Predictions of a model fitted to DFT for real and hypothetical materials (not first-principles results)

According to ML-r2SCAN+rVV10 and r2SCAN, Tl2Ga3As2PbS10 in Fddd has a polaron binding energy E_pol (electron) of 52 meV.

At the ML-r2SCAN+rVV10 and r2SCAN level, SnSe in Pnma shows a polaron binding energy E_pol (electron) of 11 meV.

At the ML-r2SCAN level, Ca2BN2I in P21/m shows a polaron binding energy E_pol (electron) of 78 meV.

According to ML-r2SCAN, BeFr2H4 in Pnma has a polaron binding energy E_pol (electron) of 149 meV.